About these data: all values are estimated by a machine-learned model of the named method and are neither calculated nor measured. Some random noise has been added.

If surrogate HSE06 is used for the Clᵢ–Zr_Si pair in silicon, the resulting association energy for neutral defects (positive = bound) is 2.4 eV.
With the surrogate HSE06 functional, the complex binding energy for neutral defects (positive if bound) for S<sub>Si</sub>-Mn<sub>i</sub> in diamond cubic elemental silicon (Fd-3m) works out to 1.2 eV.
Based on surrogate HSE06, the interstitial trapping energy (energy before capture minus energy after, neutral charge states throughout) for the boron interstitial added to the dopant-decorated vacancy Ge4V in diamond cubic Si (Fd-3m) is estimated at 6.9 eV.
In this work, the full dissociation energy (cost of separating the cluster into a vacancy and individual dopants, all neutral) for a cluster of one N and two S substituted next to a vacancy in diamond cubic silicon at the surrogate HSE06 level is about 8.0 eV.
Surrogate HSE06 puts the overall cluster binding energy (all species neutral, positive when more stable than the fully separated parts) for a dopant-vacancy complex of composition MgSeV in α-germanium at 4.4 eV.
If you need the pairing energy for neutral defects (> 0 is attractive) for molybdenum on a lattice site next to fluorine at an interstitial site (Mo_Ge–F_i) in diamond-cubic germanium, surrogate HSE06 gives 1.3 eV.
Here the association energy (neutral defects, isolated defects minus complex) for a carbon–iron defect pair (C(Si)–Fe(Ge)) in zinc blende Si0.5Ge0.5 (an ordered alloy) is given by surrogate HSE06 as 1.06 eV.
The E_bind (> 0 is attractive) for neutral defects obtained with surrogate HSE06 for the Cr-Ca pair (Cr_Si–Ca_Si) in zincblende SiGe (chemically ordered alloy) is 1.0 eV.
In surrogate HSE06, the association energy (energy released on pairing) for neutral pair from neutral constituents associated with a Mo–O defect pair ($\mathrm{Mo_{Si}}$–$\mathrm{O_{Si}}$) in Si (silicon) is 2.35 eV.
What does surrogate HSE06 give for the cluster binding energy (isolated neutral vacancy and dopants minus the neutral cluster) of a dopant-vacancy complex of composition P2V in diamond cubic Si (Fd-3m)? 3.6 eV.
If you need the pair binding energy (energy cost of separating the pair) for neutral defects for a substitutional Hf dopant adjacent to a substitutional F dopant in diamond cubic Si (Fd-3m), surrogate HSE06 gives about 2.84 eV.
Using surrogate HSE06, we find that the binding energy of the complex (positive = bound) for neutral defects for the Cu-H pair (Cu_i–H_Si) in zincblende SiGe (compositionally ordered alloy) is about 2.86 eV.
What does surrogate HSE06 give for the binding energy (positive = bound) for neutral defects of the Ta–Pd complex (Ta_Si–Pd_i) in zinc-blende SiGe (atomically ordered alloy)? 1.45 eV.
The surrogate HSE06 functional places the binding energy E$_{b}$ (neutral pair from neutral constituents, energy cost of separating the pair) for Ag$_\text{i}$-Co$_\text{i}$ in zinc blende SiGe (ordered mixed crystal) at 0.7 eV.
Checked the surrogate HSE06 interstitial-to-cluster binding energy for a monovacancy with four C substituted in its first shell in diamond cubic elemental silicon after capturing the Nb_i defect (remark: all defects neutral) and got 3.48 eV.
For interstitial Cu next to interstitial Nb in diamond cubic Si (Fd-3m), the binding energy Eb for neutral pair from neutral constituents (isolated defects minus complex) at the surrogate HSE06 level of theory is about 1.0 eV.
For a sulfur-on-germanium substitution next to a tin-on-germanium substitution in zincblende Si0.5Ge0.5 (ordered mixed crystal), the surrogate HSE06 pairing energy for neutral pair from neutral constituents (energy released on pairing) is 0.20 eV.
